Task: estimate the ML-r2SCAN meta-GGA result for Sr6Ga15IrRu2 [No. 164].
Answer: energy of formation -0.45 eV per atom